Source of all values: a machine-learned model estimating the named method's output, not calculations or measurements. Some random noise has been added.

Within the ML-predicted HSE06 approximation, the interstitial trapping energy for the defect in Ge (Fd-3m) made by adding the Nb_i defect to the BeV cluster (remark: all defects neutral) takes the value 3.2 eV.
For the Cu(111)/rutile-type MgF2(100) junction incorporating S at an areal density of 4.8 nm^-2 (remark: this method failed a lab check: a work of adhesion's change between two substrates), the separation energy per unit area (after relaxation, impurity kept on the side that minimizes the energy) at the ML-predicted r2SCAN+rVV10 level of theory is 0.21 J/m².
System: a film of Ir(111) on HfO2(110) (polar orthorhombic hafnia structure) with F at a coverage of 0.55 ML at the interface (remark: not checked against measurements); functional: ML-predicted r2SCAN; work of separation (relaxed separated slabs minus the joined interface, per unit area, with the impurity on its preferred side): 1.4 J/m2.
When the Pt/Ge(110) interface with a single P atom replacing Ge (remark: an idealized interface) is treated with ML-predicted r2SCAN, the segregation energy (minimum dopant energy over interface sites minus its energy within the semiconductor) is -1.33 eV.
